Machine-learning estimates for possibly hypothetical materials (not first-principles results).

| Formula | Functional | Remark | Valence offset (film less substrate) [eV] |
|---|---|---|---|
| hexagonal GaN(101̄0)/orthorhombic Sb₂Se₃(100) stack | ML-r²SCAN+rVV10 with HSE06 band edges | - | -0.87 |
| Pnnm RuP2(101) on I41/a ZrGeO4(001) | ML-r²SCAN+rVV10 with HSE06 band edges | - | 3.83 |
| orthorhombic Ca₃VN₃(100)/orthorhombic LaGaO₃(110) stack | ML-r²SCAN+rVV10 with HSE06 band edges | - | 3.51 |
| cubic Cs₂PbCl₆(111)/monoclinic PaOBr₃(101̄) stack | ML-r²SCAN+rVV10 with HSE06 band edges | - | -0.64 |
| Pnma PbBr2(001) on P63mc MgTe(10-10) | ML-r²SCAN+rVV10 with HSE06 band edges | - | -1.45 |
| hexagonal PrBr₃(101̄0)/orthorhombic YAlO₃(001) stack | ML-r²SCAN+rVV10 with HSE06 band edges | 4f levels left out | 0.34 |
| C2/c YNbO4(010) on P21/c La2SiO5(100) | ML-r²SCAN+rVV10 with HSE06 band edges | - | -0.59 |
| tetragonal BaTiO₃(100)/tetragonal PbTiO₃(100) stack | ML-r²SCAN+rVV10 with HSE06 band edges | - | -0.79 |
| F-43m InP(110) on I-43d Bi4Si3O12(110) | ML-r²SCAN+rVV10 with HSE06 band edges | - | 1.90 |
| cubic TiNiSn(110)/cubic C(110) stack | ML-r²SCAN+rVV10 with HSE06 band edges | - | 0.48 |
| cubic AgCl(100)/rhombohedral Al₂O₃(011̄2) stack, fit 2 | ML-r²SCAN+rVV10 with HSE06 band edges | - | 1.46 |
| cubic MgO(100)/orthorhombic MgTi₂O₅(001) stack | ML-r²SCAN+rVV10 with HSE06 band edges | - | 0.46 |
| P63mc AlN(10-10) on I-42d CuInS2(110), fit 2 | ML-r²SCAN+rVV10 with HSE06 band edges | - | -1.70 |
| cubic ScAuSn(110)/tetragonal CuGaS₂(110) stack | ML-r²SCAN+rVV10 with HSE06 band edges | - | 1.13 |
| cubic BAs(110)/cubic Cs₂GeF₆(110) stack | ML-r²SCAN+rVV10 with HSE06 band edges | - | 5.53 |
| rhombohedral Ba₂NF(101̄4)/cubic Xe(111) stack | ML-r²SCAN+rVV10 with HSE06 band edges | - | 5.07 |